Estimates, from a fitted model

Cs4NpO5, ML-estimated enthalpy of formation: -2.30 eV/atom (RT)